Estimates, from a fitted model

Columns: ML-estimated lattice constant c [Angstrom]; ML-estimated formation energy [eV/atom]; ML-estimated atomic volume [Å³]; ML-estimated Debye temperature [K]
tetragonal SrNiSbF (P4/nmm) | 9.2, -1.85, 19.83, 243
hexagonal Mn-Fe-Co-Ga compound Mn0.6767Fe0.261Co0.029Ga0.3333 (P63/mmc) | 5.3, -0.20, 13.00, 387
tetragonal NaMgP2HClO7 (P41212) | 8.3, -2.40, 12.11, 487
tetragonal barium iron nickel antimonide BaFe1.9Ni0.1Sb2 (I4/mmm) | 14.0, -0.45, 23.9, 245
tetragonal CrNa3ClO4 (P4/nmm) | 5.8, -1.98, 16.14, 322
tetragonal BaSr2Si2O7 (P-421m) | 8.4, -3.40, 14.95, 429
hexagonal hafnium aluminum carbide Hf4AlC3 (P63/mmc) | 18.4, -0.96, 14.41, 478
tetragonal TiSe0.03O1.97 (P42/mnm) | 4.03, -3.23, 10.56, 751
TaReS4 (P-6m2) | 8.9, -0.91, 18.44, 233
hexagonal Eu3WO6I3 (P63/m) | 7.9, -2.62, 19.73, 224
tetragonal Cs4TbAsBr12 (I41/amd) | 13.7, -1.60, 36.6, 118
hexagonal Be-Ce compound Be0.97Ce0.03 (P63/mmc) | 5.7, -0.11, 9.19, 1048
tetragonal Fe-Co-Pt compound Fe0.8Co0.2Pt (P4/mmm) | 5.0, -0.23, 13.67, 307
rhombohedral strontium yttrium iron nitride Sr0.01Y1.99Fe17N3.1 (R-3m) | 9.8, -0.22, 12.41, 395
K3MgCu8S6N2O36 (R-3) | 13.3, -1.31, 13.15, 351
hexagonal tin calcium silver fluoride Sn3Ca3AgF20 (P63/m) | 10.3, -3.03, 15.32, 279
hexagonal Ni0.86Te0.25S0.75 (P63/mmc) | 7.6, -0.43, 15.43, 318
hexagonal holmium zirconium platinum arsenide Ho5Zr3Pt16As12 (P-62m) | 4.52, -0.93, 17.57, 223
Ni2Mo3TeO12 (P63) | 9.0, -1.69, 13.40, 344
rhombohedral Sm0.02Eu0.98FCl (R-3m) | 10.6, -3.52, 19.83, 253
trigonal Al-Ga-Ni compound Al2.5Ga0.5Ni2 (P-3m1) | 5.8, -0.59, 13.64, 534
tetragonal copper aluminum gallium telluride CuAl0.7Ga0.3Te2 (I-42d) | 12.6, -0.43, 27.0, 229
rhombohedral Ge0.97Sn0.03Te (R3m) | 11.8, -0.22, 27.5, 210
rhombohedral Rb2Cd(SeS3)2 (R-3m) | 12.3, -0.62, 27.7, 186